Calculated results with some random noise added

zinc-blende GaAs, mobile interstitial Pt in charge state 0 | approximate r2SCAN | migration barrier (in all three dimensions) 0.59 eV
In2O3 (Ia-3), Mg migration by the interstitial mechanism, bixbyite, charge +2 | approximate r2SCAN | hopping barrier for long-range diffusion (in all three dimensions) 1.55 eV
β-Ga2O3, F_i with charge +1 | approximate HSE06 (remark: The lowest form's or the saddle's largest moves, in the smaller cell and then in HSE06, add up to over 0.8 Å, so HSE06's value is less sure; At the highest saddle the closed shell isn't the lowest electronic state) | rate-limiting migration barrier (along [0 1 0]) 2.06 eV
Al2O3, Sn on interstitial sites in charge state 0, θ-phase | approximate HSE06 | migration enthalpy (along [0 1 0]) 0.55 eV
GaN (P63mc), interstitial Cr diffusion, wurtzite, charge +3, unpaired electrons: 3 | approximate r2SCAN | migration energy (within the (0 0 1) plane) 2.11 eV